CsC$_4$O$_3$N$_2$H$_4$I (P-1, #2)
functional: ML-r²SCAN
G: 5.0 GPa

AgAlTiSe$_4$ (I-4, #82), (211) slab
functional: ML-r2SCAN+rVV10
surface energy: 0.56 J/m2

Li$_2$ZnMo$_2$S$_8$ (P-1, #2)
functional: ML-r²SCAN
predicted bandgap: 1.15 eV

TaB2 on 4H-SiC(000-1)
functional: ML-r2SCAN with HSE06 band edges
remark: this method failed a lab check
Schottky barrier height for electrons: 0.34 eV

a-Te$_{0.62}$Hf$_{0.38}$O$_2$
functional: ML-r2SCAN+rVV10
remark: a learned potential made the glass
formation energy E$_f$: -2.07 eV/atom

Ir$_2$Pd$_6$Cu (Fmmm, #69), (010) slab
functional: ML-r²SCAN
workfunction: 4.97 eV

amorphous As43Ga13Te32Se12
functional: ML-r2SCAN+D3
remark: a learned potential made the glass
energy of formation: -0.05 eV/atom

ordered In$_{0.125}$Ga$_{0.75}$Al$_{0.125}$ (P4/mmm, #123)
functional: ML-r²SCAN
bulk modulus: 58 GPa

ScSb3Te6 (R-3m), Te migration by the vacancy mechanism, charge: -2, path: the easiest
functional: ML-HSE06 on a learned potential's paths
migration barrier: 1.30 eV

interface of GaAsP (P content 68.75%) with Zn$_{0.4375}$Cd$_{0.3125}$Mg$_{0.25}$S$_{0.375}$Se$_{0.625}$ grown on GaAs(001)
functional: ML-HSE06 + spin-orbit coupling
remark: this method failed a lab check
conduction band offset (Zn$_{0.4375}$Cd$_{0.3125}$Mg$_{0.25}$S$_{0.375}$Se$_{0.625}$ relative to GaAs$_{0.3125}$P$_{0.6875}$): -0.31 eV

V (110)/WSi$_2$ (001) stack
functional: ML-r2SCAN+rVV10
remark: this method failed a lab check
W$_{sep}$: 4.86 J/m2

calcium tetraborate (Pmn2$_1$, #31), interstitial O (O$_\text{i}$)
functional: ML-DD-RSH-CAM
remark: further charges may be stable
(+1/0) donor level above the valence band: 2.73 eV

Mg$_3$GeO$_5$ (P4/nmm, #129), (101) slab, from the bulk band edges
functional: ML-HSE06
IP: 7.10 eV

ScSn$_2$ contact on Si (111), with O segregation
functional: ML-r²SCAN
interfacial energy per unit area (γ$_{int}$): -0.81 J/m2

CuAu$_3$ (100)/Li$_3$P (0001) Schottky contact
functional: ML-r2SCAN+rVV10 with HSE06 band edges
remark: this method failed a lab check
Schottky barrier height for electrons: 0.24 eV

ordered CdS$_{0.75}$Se$_{0.25}$ (P-43m, #215), antisite Se on the Cd sublattice (Se$_\text{Cd}$)
functional: ML-r2SCAN+rVV10 with HSE06 band edges
remark: further charges may be stable
(+1/0) donor level above the valence band: 0.64 eV

K$_2$Zn$_3$Se$_4$ (Ibam, #72)
functional: ML-r²SCAN
r2SCAN-calculated ε$_{inf}$: 4.84

Ca6In2C (Fm-3m)
functional: ML-r²SCAN
bare plasma frequency ω$_{pl}$: 3.14 eV

La$_2$RhAl (Amm2, #38), neutral vacancy on the Al sublattice (V$_\text{Al}$), Al-rich chemical potentials
functional: ML-r²SCAN
energy of formation: 1.52 eV

Ga$_2$AsP with an Al$_{0.7}$B$_{0.3}$O$_{1.5}$ overlayer
functional: ML-r2SCAN with hybrid band edges
remark: a learned potential made the glass; this method failed a lab check
electron barrier height: 2.49 eV

Ti3Ni3P4 (I-43d), (321) surface
functional: ML-r²SCAN
ΔE_H* (r2SCAN): -0.81 eV

Nb$_{18}$N$_{19}$ (C2, #5), (11-2) slab
functional: ML-PBEsol
surface energy: 2.39 J/m2

bilayer VCTeH$_3$O$_3$
functional: ML-r2SCAN+rVV10
remark: this method failed a lab check
work of separation W$_{sep}$: 0.360 J/m2

a-Al$_{0.61}$Si$_{0.21}$Zr$_{0.18}$O$_{1.695}$
functional: ML-r2SCAN+rVV10
remark: a learned potential made the glass
formation energy E$_f$: -3.23 eV/atom

CaZnSnS$_4$ (Aem2, #39)
functional: ML-r2SCAN+rVV10
electron band mass: 0.57 m₀

CaY$_2$O$_4$ (Pnma, #62), Ca diffusion via vacancies, ion charge: 2, path: the easiest
functional: ML-r2SCAN on a learned potential's paths
migration barrier: 0.83 eV

BaHgS$_2$ (Pca2$_1$, #29), (010) slab
functional: ML-r²SCAN
IP: 6.02 eV

ordered BeTe$_{0.75}$S$_{0.25}$ (P3m1, #156)
functional: ML-r²SCAN
optical dielectric constant: 6.36

palladium diselenide (Pnnm, #58), (130) slab
functional: ML-r2SCAN+rVV10
surface energy: 0.60 J/m2

amorphous W84Hf16 oxide
functional: ML-r²SCAN
remark: a learned potential made the glass
DC dielectric constant: 11.0

Sc$_2$Ti$_{17}$In$_3$N$_{26}$ (R-3m, #166), N diffusion via vacancies, path: the easiest
functional: ML-r2SCAN on a learned potential's paths
migration barrier: 1.96 eV

MgBe$_2$(PO$_4$)$_2$ (P2$_1$/c, #14)
functional: ML-r²SCAN
electron band mass: 0.55 m₀